Machine-learning estimates, not calculations

α-quartz GeO2, B hopping between interstitial positions, -1 charge state by ML-predicted HSE06 hybrid DFT => migration barrier 2.05 eV
La2O3 (P-3m1), Nb migration by the vacancy mechanism, hexagonal, on La's site, paired with a vacancy of La, charge -1 by ML-predicted r2SCAN meta-GGA => migration barrier 1.89 eV
ZnSe (F-43m), Ga migration by the interstitial mechanism, zinc-blende, charge +1 by surrogate r2SCAN meta-GGA => migration barrier 0.91 eV
ordered crystalline InGaZnO4, Si hopping between interstitial positions, +2 charge state by ML-estimated r2SCAN meta-GGA => migration barrier 1.31 eV
4H-SiC, migration of the In_C–V_C pair, -2 charge state by surrogate HSE06 hybrid DFT => migration barrier 4.74 eV
θ-Al2O3, Fe hopping between interstitial positions, neutral by estimated r2SCAN meta-GGA => migration barrier 0.28 eV
TiSi2 (Fddd), Fe migration by the vacancy mechanism, C54, on Ti's site, paired with a vacancy of Ti by ML-predicted r2SCAN meta-GGA => migration barrier 4.09 eV
bixbyite In2O3, migration of the Fe_In–V_In pair, -2 charge state by ML-HSE06 hybrid DFT => migration barrier 2.14 eV
bixbyite Sc2O3, Mn hopping between interstitial positions, +2 charge state by ML-r2SCAN meta-GGA => migration barrier 1.15 eV
Pt (Fm-3m), vanadium migration by the vacancy mechanism, fcc, on Pt's site, paired with a vacancy of Pt by ML-r2SCAN meta-GGA => migration barrier 1.17 eV
ZnO (P63mc), Si migration by the interstitial mechanism, wurtzite, charge +2 by ML-estimated HSE06 hybrid DFT => migration barrier 1.05 eV
polar orthorhombic HfO2, Cr hopping between interstitial positions, +6 charge state by ML-HSE06 hybrid DFT => migration barrier 2.45 eV